Estimates, from a fitted model

The ML-estimated band gap exhibited by ScYbS3 is 2.00 eV.

MgP, ML-estimated Debye temperature: 460 K (RT)